Estimated by a model fitted to DFT

Crystal  Theory  Remark  Interface separation energy [J/m^2]
CuGaSe$_2$(110)/CaF$_2$(110) interface  surrogate r2SCAN+rVV10  -  0.66
Ta$_2$Ni(110)/PdCoO$_2$(01$\bar{1}$5) interface  surrogate r2SCAN+rVV10  -  4.69
BeSe(110)/Ga$_4$GeO$_8$(20$\bar{1}$) interface  surrogate r2SCAN+rVV10  -  0.71
LuS(100)/Ag(111) interface  surrogate r2SCAN+rVV10  -  1.51
KZnF$_3$(110)/CaSe(100) interface  surrogate r2SCAN+rVV10  -  0.82
P63/mcm Ti5Si3(10-10) on Fm-3m Co(110)  surrogate r2SCAN+rVV10  -  4.74
Fm-3m TiN(100) on R-3m B6O(10-11)  surrogate r2SCAN+rVV10  this method failed a lab check: work of separation  2.17
bcc W(110)/Ni$_3$Sn$_4$(100) interface  surrogate r2SCAN+rVV10  -  3.54
ZrRu(100)/Li(110) interface  surrogate r2SCAN+rVV10  -  2.63
NdB$_6$(111)/BaF$_2$(111) interface  surrogate r2SCAN+rVV10  this method failed a lab check: work of separation  0.59
Fm-3m K2Te(110) on Fd-3m CoCr2O4(110)  surrogate r2SCAN+rVV10  -  1.11
V$_3$Sn(100)/InNbO$_4$(010) interface  surrogate r2SCAN+rVV10  this method failed a lab check: work of separation  2.57
YAg(111)/WSi$_2$(001) interface  surrogate r2SCAN+rVV10  -  2.8
ZnSiO$_3$(100)/Ge(111) interface  surrogate r2SCAN+rVV10  -  1.25
PdTe(10$\bar{1}$0)/Sr$_3$SiO(100) interface  surrogate r2SCAN+rVV10  this method failed a lab check: work of separation  1.41
Cu(111)/PdTe(0001) interface  surrogate r2SCAN+rVV10  -  2.33